Calculated results with some random noise added

approximate HSE06 gives Mg on B's site next to a vacancy of N in BN (space group F-43m) (remark: v_N can rearrange into a lower defect) an association energy (positive if bound) for (Mg(B)–v(N))[0] from Mg(B)[-] + v(N)[+] of 3.25 eV. approximate HSE06 gives Ba on Hf's site next to Sr on Hf's site in monoclinic HfO2 (space group P21/c) (remark: the host may rearrange around Ba_Hf–Sr_Hf(0); the host may rearrange around Ba_Hf(0); the host may rearrange around Sr_Hf(0)) an association energy (positive if bound) for (Ba(Hf)–Sr(Hf))[0] from Ba(Hf)[0] + Sr(Hf)[0] of 1.96 eV. approximate HSE06 gives C on N's site next to Zr on Al's site in wurtzite AlN (space group P63mc) a (+/0) defect level above the top of the valence band of 1.13 eV. approximate HSE06 predicts that Bi on Si's site next to Sb on Si's site in diamond cubic Si (space group Fd-3m) has an association energy (positive if bound) for (Bi(Si)–Sb(Si))[0] from Bi(Si)[0] + Sb(Si)[+] + e⁻ of 0.24 eV. approximate HSE06 gives a defect pair of hafnium-site gallium and hafnium-site lanthanum (Ga(Hf)–La(Hf)) in ordered Hf0.5Zr0.5O2 (space group Pc) (ordered alloy) (remark: the host may rearrange around Ga_Hf–La_Hf(+1); a lower state of Ga_Hf–La_Hf(+1) may be missing; the host may rearrange around Ga_Hf–La_Hf(0)) a (+/0) defect level above the top of the valence band of 0.28 eV. approximate HSE06 predicts that a defect pair of zirconium-site gallium and a fluorine interstitial (Ga(Zr)–F(i)) in m-ZrO2 (remark: Ga_Zr–F_i(+1) can rearrange into a lower defect; a lower state of Ga_Zr–F_i(+1) may be missing) has a (+/0) defect level above the top of the valence band of 0.9 eV. approximate HSE06 gives a defect pair of yttrium-site germanium and yttrium-site hafnium (Ge(Y)–Hf(Y)) in cubic Y2O3 an association energy (positive if bound) for neutral defects of 2.41 eV. approximate HSE06 gives N on O's site next to Zn on Ga's site in beta-Ga2O3 (space group C2/m) (remark: the host may rearrange around N_O–Zn_Ga(+4)) an association energy (positive if bound) for (N(O)–Zn(Ga))[4+] from N(O)[4+] + Zn(Ga)[0] of 1.5 eV. approximate HSE06 predicts that a defect pair of oxygen-site carbon and aluminum-site magnesium (C(O)–Mg(Al)) in α-Al2O3 (remark: C_O–Mg_Al(+5) may not be converged; C_O(+6) may not be converged) has an association energy (positive if bound) for (C(O)–Mg(Al))[5+] from C(O)[6+] + Mg(Al)[-] of 3.3 eV. approximate HSE06 gives a defect pair of silicon-site scandium and antisite silicon on the carbon sublattice (Sc(Si)–Si(C)) in 4H-SiC an association energy (positive if bound) for (Sc(Si)–Si(C))[3+] from Sc(Si)[0] + Si(C)[+] + 2 h⁺ of 3.09 eV. approximate r²SCAN predicts that manganese interstitial migration in hexagonal La2O3 (doubly positive, unpaired electrons: 5) (remark: The lowest form's or the saddle's largest moves, in the smaller cell and then in HSE06, add up to over 0.8 Å, so HSE06's value is less sure) has an energy barrier for migration within the (0 0 1) plane of 0.54 eV. approximate HSE06 gives a defect pair of zinc-site lithium and a fluorine interstitial (Li(Zn)–F(i)) in InGaZnO4 (space group P2/m) (ordered alloy) (remark: Li_Zn–F_i(0) can rearrange into a lower defect; Li_Zn–F_i can rearrange into a lower defect) a (0/-) defect level below the bottom of the conduction band of 1.73 eV. approximate HSE06 predicts that C on P's site next to a vacancy of In in zinc-blende InP (space group F-43m) (remark: C_P–v_In(+3) can rearrange into a lower defect; C_P–v_In(+1) can rearrange into a lower defect; C_P–v_In can rearrange into a lower defect) has a (3+/+) defect level above the top of the valence band of -0.02 eV. approximate HSE06 gives manganese interstitial migration in wurtzite GaN (doubly positive, unpaired electrons: 5) an energy barrier for migration within the (0 0 1) plane of 1.66 eV. approximate HSE06 predicts that a defect pair of silicon-site arsenic and silicon-site carbon (As(Si)–C(Si)) in alpha-quartz SiO2 (remark: the host may rearrange around As_Si–C_Si(-1)) has a (+/-) defect level above the top of the valence band of 4.03 eV. approximate r²SCAN gives arsenic interstitial migration in cuprite Cu2O (singly positive) (remark: The lowest form's or the saddle's largest moves, in the smaller cell and then in HSE06, add up to over 0.8 Å, so HSE06's value is less sure) a migration energy (Em) for three-dimensional transport of 0.56 eV. approximate r²SCAN predicts that He migration by the interstitial mechanism in GeO2 (space group P42/mnm) (rutile, charge 0) has an energy barrier for migration along [0 0 1] of 0.37 eV. approximate HSE06 predicts that molybdenum interstitial migration in zinc-blende GaP (net charge 0) (remark: If the spin changes on the way, to 4 unpaired electrons, the barrier in r2SCAN could be as low as 1.72 eV; If the spin changes on the way, to 4 unpaired electrons, the barrier in HSE06 could be as low as 1.74 eV; If the spin changes on the way, to 2 unpaired electrons, the barrier in r2SCAN in the smaller cell could be as low as 2.10 eV) has a migration energy (Em) for three-dimensional transport of 2.72 eV. approximate HSE06 predicts that a defect pair of indium-site molybdenum and an oxygen self-interstitial (Mo(In)–O(i)) in bixbyite In2O3 has a (3+/+) defect level above the top of the valence band of 0.9 eV. approximate HSE06 predicts that O on N's site next to a vacancy of N in Si2N2O (space group Cmc21) (remark: O_N–v_N(+4) can rearrange into a lower defect; O_N–v_N(+4) may not be converged; at or just beyond a band edge in HSE06) has a (4+/2+) defect level above the top of the valence band of -0.01 eV. approximate HSE06 predicts that a defect pair of antisite arsenic on the gallium sublattice and gallium-site indium (As(Ga)–In(Ga)) in ZB GaAs has an association energy (positive if bound) for (As(Ga)–In(Ga))[+] from As(Ga)[+] + In(Ga)[0] of -0.22 eV. approximate HSE06 predicts that Ag migration by the interstitial mechanism in Si3N4 (space group P63/m) (β-phase, charge 0, unpaired electrons: 1) has an energy barrier for migration along [0 0 1] of 0.05 eV. approximate HSE06 gives a defect pair of a missing oxygen atom and a missing oxygen atom (v(O)–v(O)) in alpha-SnO (space group P4/nmm) an association energy (positive if bound) for (v(O)–v(O))[0] from v(O)[0] + v(O)[0] of 0.4 eV. approximate r²SCAN predicts that Ga migration by the vacancy mechanism in TiC (space group Fm-3m) (rock-salt, on Ti's site, paired with a vacancy of Ti) (remark: The search reached its limit of time before it had tried every likely hop, so a lower path is likelier than usual; In r2SCAN the search met a form with two or more host atoms on other elements' sites, 3.9 eV under the path's top; The C atoms round a vacancy of Ti can bond to each other in many ways, of which a search meets only some) has a migration energy (Em) for three-dimensional transport of 7.08 eV.